Predictions of a model fitted to DFT for real and hypothetical materials.

Formula & Theory & Remark & Formation energy [eV/atom] \\
\hline
amorphous Si$_{0.54}$Sc$_{0.46}$O$_{1.04}$N$_{0.49}$ & ML-r2SCAN & a learned potential made the glass & -2.61 \\
amorphous Sb68Ti32 oxynitride with 21% N & ML-r2SCAN & a learned potential made the glass & -1.76 \\
amorphous Si$_{0.65}$Ta$_{0.35}$O$_{1.35}$N$_{0.55}$ & ML-r2SCAN & a learned potential made the glass & -2.27 \\
amorphous Y$_{0.58}$Si$_{0.31}$Al$_{0.11}$O$_{0.99}$N$_{0.44}$ & ML-r2SCAN & a learned potential made the glass & -2.83 \\
amorphous Te$_{64}$Sb$_{27}$As$_{9}$ & ML-r2SCAN+D3 & a learned potential made the glass & 0.03 \\
amorphous S$_{41}$Te$_{30}$Ga$_{18}$Ge$_{11}$ & ML-r2SCAN+D3 & a learned potential made the glass & -0.32 \\
amorphous Ga21Ge18Si15Se46 & ML-r2SCAN+D3 & a learned potential made the glass & -0.27 \\
amorphous Si$_{0.77}$Mg$_{0.23}$O$_{0.88}$N$_{0.59}$ & ML-r2SCAN & a learned potential made the glass & -2.10 \\
amorphous Si$_{0.81}$Sc$_{0.12}$Ti$_{0.07}$O$_{1.18}$N$_{0.51}$ & ML-r2SCAN & a learned potential made the glass & -2.37 \\
amorphous Te$_{81}$Si$_{13}$As$_{6}$ & ML-r2SCAN+D3 & a learned potential made the glass & 0.08 \\
amorphous Ti$_{0.43}$Al$_{0.36}$Ta$_{0.21}$O$_{1.33}$N$_{0.4}$ & ML-r2SCAN & a learned potential made the glass & -2.48 \\
amorphous Ta$_{2}$O$_{5}$/Al$_{2}$O$_{3}$-doped SiO$_{2}$ (6.8 mol% Ta$_{2}$O$_{5}$ and 6.8 mol% Al$_{2}$O$_{3}$) & ML-r2SCAN & a learned potential made the glass & -2.93 \\